Calculated results with some random noise added

Crystal, Case, Method, Binding energy for all-neutral constituents [eV]
silicon, nearest-neighbor pair of In in place of one Si atom and Bi substituting for Si, approximate HSE06, 1.87